Surrogate-model predictions

estimated r2SCAN+rVV10 gives Cmcm Hf3AlN(001) on I4/mmm Sr2TiO4(110) (remark: this method failed a lab check: work of separation) an ideal work of separation of 1.62 J/m².

estimated r2SCAN+rVV10 gives tetragonal Ni2B(101) on top of cubic ZrRu(100) an ideal work of separation of 4.84 J/m².

estimated r2SCAN+rVV10 predicts that cubic LuRh2(111) on top of TiSi2(010) [Cmcm] has an ideal work of separation of 4.63 J/m².

estimated r2SCAN+rVV10 predicts that Na(110) on TaN-ended TaN(10−11) (tungsten carbide structure) (remark: this method has passed no lab check, and failed one on pairs that react) has an ideal work of separation of 1.25 J/m².